Estimated by a model fitted to DFT

cubic CoSi(110) grown on orthorhombic GeS(100) was studied in ML-predicted r2SCAN+rVV10 (remark: this method failed a lab check: work of separation), where its work of separation equals 0.86 J/m².
Within ML-predicted r2SCAN+rVV10, cubic LaMg(110) grown on rhombohedral Y₆WO₁₂(112̄0) (remark: this method failed a lab check: work of separation) is found to have a work of separation of 1.42 J/m².
Within ML-predicted r2SCAN+rVV10, hexagonal TaS₂(0001) grown on γ-Mg₂GeO₄(111) (remark: this method failed a lab check: work of separation) is found to have a work of separation of 0.71 J/m².
Within ML-predicted r2SCAN+rVV10, tetragonal Sn(110) grown on hexagonal WN(101̄0) is found to have a work of separation of 0.87 J/m².
Within ML-predicted r2SCAN+rVV10, Fm-3m Rh(111) on Pnma PbBr2(001) (remark: this method failed a lab check: work of separation) is found to have a work of separation of 1 J/m².
cubic TaC(100) grown on CsCl-type TiTc(110) was studied in ML-predicted r2SCAN+rVV10, where its work of separation equals 3.84 J/m².
P63/mmc PtSb(10-10) on R-3m RbDyS2(0001) was studied in ML-predicted r2SCAN+rVV10 (remark: this method failed a lab check: work of separation), where its work of separation equals 0.29 J/m².
Within ML-predicted r2SCAN+rVV10, Fm-3m ScB12(111) on P63mc BeO(0001)B (remark: this method failed a lab check: work of separation) is found to have a work of separation of 2.99 J/m².
Within ML-predicted r2SCAN+rVV10, Pm-3m NiAl(111) on Fm-3m CaS(100) (remark: this method failed a lab check: work of separation) is found to have a work of separation of 1.09 J/m².
rock-salt ThGe(100) grown on bcc Cr(110) was studied in ML-predicted r2SCAN+rVV10, where its work of separation equals 2.75 J/m².
Within ML-predicted r2SCAN+rVV10, face-centered cubic Pt(111) grown on rhombohedral RbYS₂(101̄4) (remark: this method failed a lab check: work of separation) is found to have a work of separation of 1.32 J/m².
Pm-3m ErMg(111) on Im-3m W(110) was studied in ML-predicted r2SCAN+rVV10, where its work of separation equals 3.25 J/m².